Surrogate-model predictions

Compound & Functional & Remark & Result \\
\hline
LuPd(100) (Pm$\bar{3}$m) on a WO$_3$(001) (P4/nmm) substrate & ML-r2SCAN+rVV10 & this method failed a lab check: work of separation & separation work 2.64 J m⁻² \\
Pm-3m HoMg(110) on Pnma YF3(111) & ML-r2SCAN+rVV10 & this method failed a lab check: work of separation & separation work 1.18 J m⁻² \\
NaNO$_3$(10$\bar{1}$4) (R$\bar{3}$c) on a CdP$_2$(100) (Pna2$_1$) substrate & ML-r2SCAN+rVV10 & - & separation work 0.41 J m⁻² \\
RuO$_2$(101) (P4$_2$/mnm) on a GeO$_2$(110) (P4$_2$/mnm) substrate & ML-r2SCAN+rVV10 & this method failed a lab check: work of separation & separation work 0.99 J m⁻² \\
R-3m Bi3Se4(0001) on P3121 AlPO4(0001) & ML-r2SCAN+rVV10 & this method failed a lab check: work of separation & separation work 0.38 J m⁻² \\
GeTe(11$\bar{2}$0) (R3m) on a KI(100) (Fm$\bar{3}$m) substrate & ML-r2SCAN+rVV10 & - & separation work 0.24 J m⁻² \\
NbAs(101) (I4$_1$md) on an InN(0001)B (P6$_3$mc) substrate & ML-r2SCAN+rVV10 & this method failed a lab check: work of separation & separation work 2.62 J m⁻² \\
Bi(0001) on TiSi(001) & ML-r2SCAN+rVV10 & this method has passed no lab check, and failed one on pairs that react & ideal work of separation (W$_{sep}$) 0.95 J m⁻² \\
TmIn$_3$(111) (Pm$\bar{3}$m) on a CaF$_2$(111) (Fm$\bar{3}$m) substrate & ML-r2SCAN+rVV10 & this method failed a lab check: work of separation & separation work 0.61 J m⁻² \\
SrNbO$_3$(010) (Pnma) on an YGe(111) (Cmcm) substrate & ML-r2SCAN+rVV10 & - & separation work 1.78 J m⁻² \\
CaSnO$_3$(001) (Pnma) on a CdCN$_2$(11$\bar{2}$0) (R$\bar{3}$m) substrate & ML-r2SCAN+rVV10 & - & separation work 1.33 J m⁻² \\
Nb$_3$Ge(100) (Pm$\bar{3}$n) on a TaN(100) (Fm$\bar{3}$m) substrate & ML-r2SCAN+rVV10 & - & separation work 3.07 J m⁻² \\
TbMg(111) (Pm$\bar{3}$m) on a Si(110) (Fd$\bar{3}$m) substrate & ML-r2SCAN+rVV10 & this method failed a lab check: work of separation & separation work 2.78 J m⁻² \\
TaC(100) (Fm$\bar{3}$m) on a LaCuOSe(101) (P4/nmm) substrate & ML-r2SCAN+rVV10 & this method failed a lab check: work of separation & separation work 1 J m⁻² \\
Nb$_2$GaC(0001) (P6$_3$/mmc) on a ThN(111) (Fm$\bar{3}$m) substrate & ML-r2SCAN+rVV10 & - & separation work 3.59 J m⁻² \\
R-3c CaCO3(10-14) on R-3c GaF3(0001) & ML-r2SCAN+rVV10 & - & separation work 0.62 J m⁻² \\
P4/nmm SrTiN2(001) on Pnma Sb2S3(100) & ML-r2SCAN+rVV10 & - & separation work 0.61 J m⁻² \\
Pnma IrGe(001) on Pbcn Rh2O3(100) & ML-r2SCAN+rVV10 & this method failed a lab check: work of separation & separation work 2.2 J m⁻² \\
Fm-3m potassium hexachloroplatinate (100)/P41212 silica(001) & ML-r2SCAN+rVV10 & - & separation work 1.23 J m⁻² \\
Ta$_2$C(10$\bar{1}$0) (P$\bar{3}$m1) on a PbS(110) (Fm$\bar{3}$m) substrate & ML-r2SCAN+rVV10 & this method failed a lab check: work of separation & separation work 2.55 J m⁻² \\
MoO$_2$(100) (P4$_2$/mnm) on a K$_2$SO$_4$(001) (Pnma) substrate & ML-r2SCAN+rVV10 & this method failed a lab check: work of separation & separation work 0.3 J m⁻² \\
Pm-3m NbIr3(100) on Pm-3m MgAu(100) & ML-r2SCAN+rVV10 & - & separation work 3.74 J m⁻² \\
FePd(001) (P4/mmm) on an Er(10$\bar{1}$0) (P6$_3$/mmc) substrate & ML-r2SCAN+rVV10 & - & separation work 3.73 J m⁻² \\
CaAg(001) (Cmcm) on a BaTe$_2$(112) (I4/mcm) substrate & ML-r2SCAN+rVV10 & this method failed a lab check: work of separation & separation work 1.52 J m⁻² \\